Machine-learning estimates, not calculations

Calculations on a Na_i-Fe_i pair in monoclinic ZrO2 with estimated HSE06 hybrid DFT yield an E_bind for neutral pair from neutral constituents (energy cost of separating the pair) of 0.48 eV.
With ML-HSE06 hybrid DFT, we obtain for a Mg_Si-As_Si pair in 4H-SiC an E_bind for As_Si⁺ + Mg_Si⁻ -> (As_Si-Mg_Si)⁰ (energy cost of separating the pair) of 0.55 eV.
Calculations on a Sc_W-La_W pair in 2H-WSe2 with surrogate HSE06 hybrid DFT yield an E_bind for La_W⁻ + Sc_W⁻ -> (La_W-Sc_W)²⁻ (energy cost of separating the pair) of 0.12 eV.
Calculations on a Na_i-Be_C pair in cubic C (Fd-3m, cubic) with ML-estimated HSE06 hybrid DFT yield an E_bind for Be_C⁻ + Na_i⁺ -> (Be_C-Na_i)⁰ (energy cost of separating the pair) of 2.31 eV.
With ML-predicted HSE06 hybrid DFT, we obtain for Ga on Si's site next to Y on Si's site in α-quartz SiO2 (P3221) an E_bind for Ga_Si⁻ + Y_Si⁻ -> (Ga_Si-Y_Si)²⁻ (energy cost of separating the pair) of -1.15 eV.
Calculations on a Sr_Ga-P_N pair in GaN with ML-HSE06 hybrid DFT yield an E_bind for P_N⁰ + Sr_Ga⁺ -> (P_N-Sr_Ga)⁺ (energy cost of separating the pair) of 0.63 eV.
Calculations on a Fe_i-Bi_Si pair in Si with estimated HSE06 hybrid DFT yield an E_bind for neutral pair from neutral constituents (energy cost of separating the pair) of 0.09 eV.
With ML-HSE06 hybrid DFT, we obtain for a Si_Ge-Ag_Ge pair in α-quartz GeO2 (P3121, trigonal) an E_bind for Ag_Ge²⁻ + Si_Ge⁰ -> (Ag_Ge-Si_Ge)²⁻ (energy cost of separating the pair) of 0.35 eV.
Calculations on Be on Ga's site next to P on Ga's site in β-Ga2O3 (C2/m) with surrogate HSE06 hybrid DFT yield an E_bind for neutral pair from neutral constituents (energy cost of separating the pair) of 2.96 eV.
Calculations on a W_In-Be_Zn pair in monoclinic ZnGaInO4 (P2/m, monoclinic) (ordered alloy structure) with ML-estimated HSE06 hybrid DFT yield an E_bind for Be_Zn⁰ + W_In³⁺ -> (Be_Zn-W_In)³⁺ (energy cost of separating the pair) of 0.16 eV.
With ML-estimated HSE06 hybrid DFT, we obtain for the complex formed by a vanadium interstitial defect and a Te substitutional on O in α-Al2O3 (R-3c, rhombohedral) an E_bind for neutral pair from neutral constituents (energy cost of separating the pair) of 0.7 eV.
With ML-estimated HSE06 hybrid DFT, we obtain for Ge on Ga's site next to interstitial Cu in zinc-blende GaAs (F-43m) an E_bind for Ge_Ga⁺ + Cu_i⁺ -> (Ge_Ga-Cu_i)²⁺ (energy cost of separating the pair) of -0.27 eV.
With estimated HSE06 hybrid DFT, we obtain for Sr on Ce's site next to Y on Ce's site in ceria (CeO2) (Fm-3m) an E_bind for Sr_Ce⁰ + Y_Ce⁻ -> (Sr_Ce-Y_Ce)⁻ (energy cost of separating the pair) of 0.68 eV.
With surrogate HSE06 hybrid DFT, we obtain for a Ga_O-Ag_Si pair in tetragonal HfSiO4 (I41/amd, tetragonal) an E_bind for Fermi level in the middle of the gap (energy cost of separating the pair) of 2.9 eV.
Calculations on a F_i-As_O pair in m-HfO2 with surrogate HSE06 hybrid DFT yield an E_bind for As_O³⁺ + F_i⁻ -> (As_O-F_i)²⁺ (energy cost of separating the pair) of 2.28 eV.
With ML-HSE06 hybrid DFT, we obtain for a P_Ca-Be_Ca pair in cubic CaF2 (Fm-3m, cubic) an E_bind for Be_Ca⁰ + P_Ca⁺ -> (Be_Ca-P_Ca)⁺ (energy cost of separating the pair) of 0.98 eV.
Calculations on a Va_P-B_In pair in InP with ML-HSE06 hybrid DFT yield an E_bind for B_In⁰ + Va_P⁻ -> (B_In-Va_P)⁻ (energy cost of separating the pair) of -0.11 eV.
Calculations on a Mn_i-C_Ge pair in Ge with estimated HSE06 hybrid DFT yield an E_bind for C_Ge⁰ + Mn_i²⁺ -> (C_Ge-Mn_i)²⁺ (energy cost of separating the pair) of 0.12 eV.
Calculations on a pair made of manganese on the yttrium site and scandium on the yttrium site in cubic Y₂O₃ (Ia3̄) with ML-estimated HSE06 hybrid DFT yield an E_bind for Mn_Y⁺ + Sc_Y⁰ -> (Mn_Y-Sc_Y)⁺ (energy cost of separating the pair) of 0.19 eV.
With ML-predicted HSE06 hybrid DFT, we obtain for a Fe_i-Se_Si pair in zinc-blende SiGe (F-43m, cubic) (ordered alloy structure) an E_bind for Fermi level in the middle of the gap (energy cost of separating the pair) of 0.23 eV.
With ML-predicted HSE06 hybrid DFT, we obtain for a Li_i-Se_O pair in anatase (TiO2) an E_bind for Se_O⁶⁺ + Li_i⁺ -> (Se_O-Li_i)⁷⁺ (energy cost of separating the pair) of -0.33 eV.
With estimated HSE06 hybrid DFT, we obtain for a Co_i-As_N pair in AlN an E_bind for Fermi level in the middle of the gap (energy cost of separating the pair) of 0.3 eV.
With ML-HSE06 hybrid DFT, we obtain for a P_Se-As_Zn pair in ZnSe an E_bind for neutral pair from neutral constituents (energy cost of separating the pair) of 2.48 eV.
Calculations on a P_Zn-Al_Zn pair in ZnO with estimated HSE06 hybrid DFT yield an E_bind for Fermi level in the middle of the gap (energy cost of separating the pair) of -1.33 eV.